Machine-learning estimates for known or invented materials (not first-principles results)

Ag2 Ca1 P2 Sr1 (space group P-3m1), temperature: 300 K
functional: ML-r2SCAN
lattice thermal conductivity κl in the absence of isotopic disorder: 2.61 W m⁻¹ K⁻¹